Machine-learning estimates, not calculations

According to ML-predicted r2SCAN+rVV10, TiAl(001)/BaMoO3(110) has a work per unit area to separate the interface into two free surfaces of 3.37 J m-2.
At the ML-predicted r2SCAN+rVV10 level, Ir(111)/TiSi2(010) (Cmcm) shows a work per unit area to separate the interface into two free surfaces of 5.1 J m-2.
At the ML-predicted r2SCAN+rVV10 level, V3Sn(100)/BaSnF6(01-12) (remark: this method failed a lab check: work of separation) shows a work per unit area to separate the interface into two free surfaces of 1.85 J m-2.
At the ML-predicted r2SCAN+rVV10 level, YbPd(111)/Nb2O5(100) (remark: this method failed a lab check: work of separation) shows a work per unit area to separate the interface into two free surfaces of 1.55 J m-2.
At the ML-predicted r2SCAN+rVV10 level, TiIr3(110)/LaRh2(110) shows a work per unit area to separate the interface into two free surfaces of 4.87 J m-2.
According to ML-predicted r2SCAN+rVV10, YbPd(111)/YB4(110) has a work per unit area to separate the interface into two free surfaces of 3.76 J m-2.
At the ML-predicted r2SCAN+rVV10 level, CoPt(100)/LaRh2(100) shows a work per unit area to separate the interface into two free surfaces of 3.73 J m-2.
According to ML-predicted r2SCAN+rVV10, Zn(0001) on Si-ended Mo3Si(110) (remark: this method has passed no lab check, and failed one on pairs that react) has a reversible work per unit area to separate the interface into two free surfaces of 1.88 J m-2.